ML-r2SCAN+rVV10 gives a-Al-Mg-Si-O (cation ratio Al:Mg:Si = 74:19:7) (remark: a learned potential made the glass) a mass density (ρ) of 3.04 g/cm3.
ML-r2SCAN predicts that MnIn3Sn4 [P3m1] has a ΔHf of 0.06 eV per atom.
ML-HSE06 gives Cl on O's site in Ti3Be3W2O15 [R-3] (remark: further charges may be stable) an acceptor ionization energy (0/1−) of 3.85 eV.
ML-r2SCAN+rVV10 predicts that BiAl3Te3 [R-3m] has a ΔHf of -0.35 eV per atom.